Machine-learning estimates, not calculations

With surrogate DFT-r2SCAN, we obtain for Au migration by the interstitial mechanism in Al2O3 [R-3c] (corundum, charge +2) a migration barrier of 1.75 eV.

With estimated DFT-r2SCAN, we obtain for migration of the O_Ti–V_Ti pair in hcp titanium a migration barrier of 1.35 eV.

With estimated DFT-HSE06, we obtain for Ta_i migration in bixbyite scandium oxide (q = +5) a migration barrier of 2.34 eV.

With ML-predicted DFT-HSE06, we obtain for W_i migration in CdTe (cadmium telluride) (q = +6) a migration barrier of 1.8 eV.

Calculations on Re_i migration in rutile titanium dioxide (q = +3) with estimated DFT-r2SCAN yield a migration barrier of 2.05 eV.

With ML-DFT-HSE06, we obtain for Pt_i migration in AlN (aluminum nitride) (q = +2) a migration barrier of 1.66 eV.

Calculations on migration of the Ag_Zr–V_Zr pair in monoclinic zirconia (q = -6) with surrogate DFT-r2SCAN yield a migration barrier of 2.26 eV.

Calculations on Co_i migration in fluorite-type calcium fluoride (q = 0) with estimated DFT-HSE06 yield a migration barrier of 1.3 eV.

With ML-predicted DFT-r2SCAN, we obtain for W migration by the vacancy mechanism in Ge [Fd-3m] (diamond-cubic, on Ge's site, paired with a vacancy of Ge, charge +1) a migration barrier of 1.68 eV.

Calculations on Ga_i migration in AlAs (aluminum arsenide) (q = +1) with ML-DFT-HSE06 yield a migration barrier of 1.23 eV.

Calculations on S_i migration in rutile tin dioxide (q = 0) with surrogate DFT-r2SCAN yield a migration barrier of 0.68 eV.

Calculations on Cr_i migration in bulk 2H-tungsten diselenide (q = +2) with estimated DFT-r2SCAN yield a migration barrier of 1.06 eV.

Calculations on Y_i migration in zinc-blende boron arsenide (q = +3) with estimated DFT-HSE06 yield a migration barrier of 2.6 eV.

With ML-estimated DFT-r2SCAN, we obtain for Mn_i migration in 4H-silicon carbide (q = -1) a migration barrier of 2.61 eV.

With surrogate DFT-r2SCAN, we obtain for Pd migration by the interstitial mechanism in BeO [P63mc] (wurtzite, charge 0) a migration barrier of 0.67 eV.

Calculations on Sb migration by the interstitial mechanism in ZnSe [F-43m] (zinc-blende, charge 0) with ML-estimated DFT-HSE06 yield a migration barrier of 0.64 eV.